Estimated by a model fitted to DFT

{"compound": "film of cubic HfRu(111) on rhombohedral TlBiS₂(0001)", "method": "estimated r2SCAN+rVV10", "remark": "this method failed a lab check: work of separation", "interface separation energy [J m-2]": 1.62}
{"compound": "film of pyrochlore Ca₂Ta₂O₇(100) on cubic LaN(100)", "method": "estimated r2SCAN+rVV10", "interface separation energy [J m-2]": 1.54}
{"compound": "P-6m2 LiPd(10-10) on P63/mmc InGaO3(11-20)", "method": "estimated r2SCAN+rVV10", "remark": "this method failed a lab check: work of separation", "interface separation energy [J m-2]": 2.08}
{"compound": "film of rock-salt TbAs(100) on A15 Nb₃Au(100)", "method": "estimated r2SCAN+rVV10", "interface separation energy [J m-2]": 2.34}
{"compound": "Ccce AuSn4(010) on I4/mmm In(001)", "method": "estimated r2SCAN+rVV10", "interface separation energy [J m-2]": 0.83}
{"compound": "film of hexagonal HfB₂(101̄1) on tetragonal VNi₃(112)", "method": "estimated r2SCAN+rVV10", "interface separation energy [J m-2]": 4.79}
{"compound": "film of B2 YAg(110) on cubic V₃Si(100)", "method": "estimated r2SCAN+rVV10", "interface separation energy [J m-2]": 2.92}
{"compound": "film of cubic Ge(100) on scheelite-type SrZnF₄(001)", "method": "estimated r2SCAN+rVV10", "interface separation energy [J m-2]": 0.45}
{"compound": "Fm-3m Ir2P(110) on R-3m CuAlO2(01-12)", "method": "estimated r2SCAN+rVV10", "remark": "this method failed a lab check: work of separation", "interface separation energy [J m-2]": 1.15}
{"compound": "Pm-3m AuZn(110) on Pnma Sb2S3(100)", "method": "estimated r2SCAN+rVV10", "remark": "this method failed a lab check: work of separation", "interface separation energy [J m-2]": 0.61}
{"compound": "film of fcc Cu(111) on orthorhombic SrCaSn(100)", "method": "estimated r2SCAN+rVV10", "remark": "this method failed a lab check: work of separation", "interface separation energy [J m-2]": 1.28}
{"compound": "film of kagome CoSn(0001) on fcc Ac(111)", "method": "estimated r2SCAN+rVV10", "interface separation energy [J m-2]": 3.01}
{"compound": "film of C15 YNi₂(110) on cubic ZrB₁₂(100)", "method": "estimated r2SCAN+rVV10", "interface separation energy [J m-2]": 4.13}
{"compound": "NiAl(110)–MoSi-terminated Mo₃Si(001) (A15 type) interface", "method": "estimated r2SCAN+rVV10", "remark": "this method has passed no lab check, and failed one on pairs that react", "work of interfacial separation per unit area [J m-2]": 3.52}
{"compound": "Cmcm Pd3S(111) on Im-3m W(100)", "method": "estimated r2SCAN+rVV10", "interface separation energy [J m-2]": 5.06}
{"compound": "film of β′-TaRu(101) on tetragonal AgLaOS(001)", "method": "estimated r2SCAN+rVV10", "remark": "this method failed a lab check: work of separation", "interface separation energy [J m-2]": 2.28}
{"compound": "film of rutile IrO₂(110) on tetragonal Ti₄O₅(100)", "method": "estimated r2SCAN+rVV10", "interface separation energy [J m-2]": 5.05}
{"compound": "film of tetragonal PdS(101) on trigonal MgCl₂(0001)", "method": "estimated r2SCAN+rVV10", "interface separation energy [J m-2]": 0.2}
{"compound": "film of cubic LaPt₂(111) on fcc Pt(100)", "method": "estimated r2SCAN+rVV10", "interface separation energy [J m-2]": 4.36}
{"compound": "film of fcc Pd(111) on tetragonal W₅Si₃(110)", "method": "estimated r2SCAN+rVV10", "interface separation energy [J m-2]": 4.89}
{"compound": "Pmc21 AlGaN2(110) [wurtzite (10-10)] on Fm-3m SnF3(111)", "method": "estimated r2SCAN+rVV10", "interface separation energy [J m-2]": 1.59}
{"compound": "film of SnSe(100) [Pnma] on orthorhombic ZnSb(001)", "method": "estimated r2SCAN+rVV10", "interface separation energy [J m-2]": 0.29}
{"compound": "film of fcc Pt(111) on cubic Mo₃Si(110)", "method": "estimated r2SCAN+rVV10", "interface separation energy [J m-2]": 5.07}
{"compound": "film of MoSi2-type TaNi₂(112) on orthorhombic Nb₃B₄(001)", "method": "estimated r2SCAN+rVV10", "interface separation energy [J m-2]": 5.63}
{"compound": "film of orthorhombic FeAl₃Si₂(001) on kesterite Cu₂ZnGeTe₄(001)", "method": "estimated r2SCAN+rVV10", "remark": "this method failed a lab check: work of separation", "interface separation energy [J m-2]": 1.87}
{"compound": "film of TaN(101̄0) [P6̄2m] on cubic NaBr(100)", "method": "estimated r2SCAN+rVV10", "remark": "this method failed a lab check: work of separation", "interface separation energy [J m-2]": 0.9}
{"compound": "film of tetragonal TiAlN₂(001) [rock salt (100)] on L21 Co₂FeAl(111)", "method": "estimated r2SCAN+rVV10", "interface separation energy [J m-2]": 3.3}
{"compound": "F-43m ZnS(111)B on Cmcm BaZnOS(001)", "method": "estimated r2SCAN+rVV10", "interface separation energy [J m-2]": 0.62}
{"compound": "film of hexagonal Sr(101̄0) on cubic SrCl₂(111)", "method": "estimated r2SCAN+rVV10", "remark": "this method failed a lab check: work of separation", "interface separation energy [J m-2]": 0.25}
{"compound": "P63/mmc Co(10-10) on Fm-3m K2O(111)", "method": "estimated r2SCAN+rVV10", "remark": "this method failed a lab check: work of separation", "interface separation energy [J m-2]": 0.7}
{"compound": "film of cubic NaCl(100) on rhombohedral CdCl₂(0001)", "method": "estimated r2SCAN+rVV10", "interface separation energy [J m-2]": 0.17}
{"compound": "film of C40 TaGe₂(101̄1) on cubic Ir(111)", "method": "estimated r2SCAN+rVV10", "interface separation energy [J m-2]": 3.97}